Compound	Space group	Case	Functional	Remark	Result
a-Ge₀.₇₁Sc₀.₂₉O₀.₇₄N₀.₇₄	-	-	ML-r2SCAN with HSE06's shift	a learned potential made the glass; this method failed a lab check	estimated E_Tauc 3.56 eV
CsRb3SiH4PbAu2	R3m	-	ML-r²SCAN	-	hole effective mass 0.98 mₑ
amorphous Te68Fe24Zr8 oxide	-	-	ML-r2SCAN with HSE06's shift	a learned potential made the glass; this method failed a lab check	estimated E_Tauc 3.55 eV
bilayer CrPS4	-	-	ML-r2SCAN+rVV10	this method failed a lab check	work of separation W_sep 0.254 J/m^2
amorphous Si61La19Zr15B5 oxide	-	-	ML-r²SCAN	a learned potential made the glass	ε(0) 9.2
InP	F-43m	Fe on In's site	ML-DD-RSH-CAM	further charges may be stable	trap level Et − Ev (0/1-) 0.73 eV
GeSn3S4	P4322	-	ML-r2SCAN+rVV10	-	hole effective mass 0.45 mₑ
Cr3CoNiF18	P2	-	ML-r²SCAN	-	ΔEf -2.51 eV/atom
Cu3Au(111) on Mo2C(110) (ζ-Fe2N structure)	-	-	ML-r2SCAN+rVV10	this method failed a lab check	W_sep 3.26 J/m^2
In0.25Al0.75P/Ge on GaAs(001)	-	-	ML-HSE06 + spin-orbit coupling	this method failed a lab check	Ev(first layer) - Ev(second layer) -1.43 eV
trigonal ordered RbSnSb₀.₅P₀.₅	P3m1	-	ML-r2SCAN+rVV10	-	estimated bandgap 0.52 eV
NaSb₀.₇₅Ta₀.₂₅O₃/PbHf₀.₅Zr₀.₅O₃ heterojunction on a (001) K₀.₅Na₀.₅Ta₀.₅Nb₀.₅O₃ substrate	-	-	an ML model of a dielectric-dependent hybrid + spin-orbit coupling	this method failed a lab check	Ev(first layer) - Ev(second layer) -1.43 eV
a-Ga₁₀As₂₉Sb₂₀S₄₁ (at.%)	-	-	ML-r2SCAN+D3	a learned potential made the glass	form. energy -0.19 eV/atom
Mg2TaN3	Cmc21	-	ML-r²SCAN	-	electronic part of the relative permittivity at the r²SCAN level 4.86
hexagonal Zr₃Cu₄Ti₂ intermetallic	P6̄2m	(112̄1) facet	ML-r²SCAN	-	workfunction 3.87 eV
rhombohedral NaErS₂(101̄4) with a cubic ScPdSb(110) overlayer	-	-	ML-r2SCAN+rVV10 with HSE06 band edges	4f levels left out	Ev(film) - Ev(substrate) 2.54 eV
orthorhombic MnCu₅Sn₂ intermetallic	Amm2	(010) facet	an ML model of the study of adsorption in HSE06 (starting from r2SCAN's structures)	-	energy of adsorption of OH from the Heyd–Scuseria–Ernzerhof (HSE06) functional -0.13 eV
Y9Sc6Al5S2O3	P2/m	-	ML-r2SCAN, quasi-harmonic to first order	-	mean linear thermal expansion coefficient at room temperature from r2SCAN 10.4 ×10⁻⁶ K⁻¹
hexagonal Bi(BF₄)₃	P6₃/m	tin incorporated on the bismuth sublattice (SnBi)	ML-r2SCAN with HSE06 band edges	further charges may be stable	trap level Et − Ev (0/1-) 3.89 eV
P21/m ZrS3(001) on F-43m InP(111)B, fit 2	-	-	ML-r2SCAN+rVV10 with HSE06 band edges	-	Ev(film) - Ev(substrate) -1.49 eV
tetragonal copper gallium tin telluride (CuGaSnTe₄)	I4̄	-	ML-r²SCAN	-	isotope-pure κph at room temperature, averaged over directions (BTE, r2SCAN) 4.1 W/mK
AgMg(110) on CaO(001) (rock salt structure)	-	-	ML-r2SCAN+rVV10	this method failed a lab check	W_sep 0.71 J/m^2
triclinic C₆H₈ClNO₂	P1̄	-	ML-r2SCAN+rVV10	-	estimated bandgap 3.06 eV
Pt2Ir3Al	P-42m	(100) surface	ML-r²SCAN	-	surface formation energy 2.37 J/m^2